SiO2 with a Be3Lu metal gate by ML-DFT-r2SCAN (remark: a learned potential made the glass; this method failed a lab check) => effective work function 3.38 eV
HfSiO4 with a Mo3Ta metal gate by ML-DFT-r2SCAN (remark: a learned potential made the glass; this method failed a lab check) => effective work function 4.12 eV
LuTa on amorphous HfSiO4 with 7 O/nm² between them by ML-DFT-r2SCAN (remark: a learned potential made the glass; this method failed a lab check) => effective work function 3.67 eV
crystalline HfNb on amorphous ZrO2 by ML-DFT-r2SCAN (remark: a learned potential made the glass; this method failed a lab check) => effective work function 3.62 eV
IrW on amorphous HfSiO4 by ML-DFT-r2SCAN (remark: a learned potential made the glass; this method failed a lab check) => effective work function 4.58 eV
HfO2 with a BaBi metal gate by ML-DFT-r2SCAN (remark: a learned potential made the glass; this method failed a lab check) => effective work function 3.40 eV
ZrO2 with a crystalline NbTaN2 metal gate, interfacial oxygen 2 nm⁻² by ML-DFT-r2SCAN (remark: a learned potential made the glass; this method failed a lab check) => effective work function 4.03 eV
SiO2 with a Zr3Pt metal gate by ML-DFT-r2SCAN (remark: a learned potential made the glass; this method failed a lab check) => effective work function 3.63 eV
HfO2 with a ZnW metal gate, interfacial oxygen 4.5 nm⁻² by ML-DFT-r2SCAN (remark: a learned potential made the glass; this method failed a lab check) => effective work function 4.40 eV
crystalline Zr3YN4 on amorphous ZrO2 with 2 O/nm² between them by ML-DFT-r2SCAN (remark: a learned potential made the glass; this method failed a lab check) => effective work function 3.55 eV
Al2O3 with a Sb3Ta metal gate by ML-DFT-r2SCAN (remark: a learned potential made the glass; this method failed a lab check) => effective work function 4.72 eV
HfO2 with a Sc3Ir metal gate, interfacial oxygen 7 nm⁻² by ML-DFT-r2SCAN (remark: a learned potential made the glass; this method failed a lab check) => effective work function 3.39 eV
Al2O3 with a Ni3Bi metal gate by ML-DFT-r2SCAN (remark: a learned potential made the glass; this method failed a lab check) => effective work function 4.22 eV
HfO2 with a largely disordered NbAl metal gate, interfacial oxygen 7 nm⁻² by ML-DFT-r2SCAN (remark: a learned potential made the glass; this method failed a lab check) => effective work function 3.87 eV
ZrO2 with a SbAl metal gate by ML-DFT-r2SCAN (remark: a learned potential made the glass; this method failed a lab check) => effective work function 3.68 eV
HfO2 with an Ir3Mg metal gate, interfacial oxygen 7 nm⁻² by ML-DFT-r2SCAN (remark: a learned potential made the glass; this method failed a lab check) => effective work function 4.83 eV
HfO2 with a Ta3Ag metal gate, interfacial oxygen 7 nm⁻² by ML-DFT-r2SCAN (remark: a learned potential made the glass; this method failed a lab check) => effective work function 4.08 eV
Al2O3 with a TiSi metal gate by ML-DFT-r2SCAN (remark: a learned potential made the glass; this method failed a lab check) => effective work function 3.86 eV
ZrO2 with a crystalline Pd3Tc metal gate by ML-DFT-r2SCAN (remark: a learned potential made the glass; this method failed a lab check) => effective work function 4.65 eV
largely disordered Al3Lu on amorphous ZrO2 by ML-DFT-r2SCAN (remark: a learned potential made the glass; this method failed a lab check) => effective work function 3.62 eV
ZrO2 with a Be3W metal gate by ML-DFT-r2SCAN (remark: a learned potential made the glass; this method failed a lab check) => effective work function 3.82 eV
HfO2 with a largely disordered La3Mg metal gate by ML-DFT-r2SCAN (remark: a learned potential made the glass; this method failed a lab check) => effective work function 3.30 eV
LaSn on amorphous HfO2 by ML-DFT-r2SCAN (remark: a learned potential made the glass; this method failed a lab check) => effective work function 3.32 eV
SiO2 with a crystalline NbAlN2 metal gate by ML-DFT-r2SCAN (remark: a learned potential made the glass; this method failed a lab check) => effective work function 3.97 eV
Cr3Mo on amorphous SiO2 by ML-DFT-r2SCAN (remark: a learned potential made the glass; this method failed a lab check) => effective work function 3.99 eV
HfSiO4 with a crystalline Mo3ZrN4 metal gate by ML-DFT-r2SCAN (remark: a learned potential made the glass; this method failed a lab check) => effective work function 3.93 eV
crystalline V3Al on amorphous ZrO2 with 4.5 O/nm² between them by ML-DFT-r2SCAN (remark: a learned potential made the glass; this method failed a lab check) => effective work function 3.81 eV
Al2O3 with a crystalline Ta3TiN4 metal gate by ML-DFT-r2SCAN (remark: a learned potential made the glass; this method failed a lab check) => effective work function 5.08 eV
IrTl on amorphous Al2O3 by ML-DFT-r2SCAN (remark: a learned potential made the glass; this method failed a lab check) => effective work function 3.97 eV
SiO2 with a Co3Cr metal gate by ML-DFT-r2SCAN (remark: a learned potential made the glass; this method failed a lab check) => effective work function 4.22 eV
SiO2 with a PtZr metal gate by ML-DFT-r2SCAN (remark: a learned potential made the glass; this method failed a lab check) => effective work function 3.70 eV
HfSiO4 with a crystalline SrN metal gate, interfacial oxygen 4.5 nm⁻² by ML-DFT-r2SCAN (remark: a learned potential made the glass; this method failed a lab check) => effective work function 3.96 eV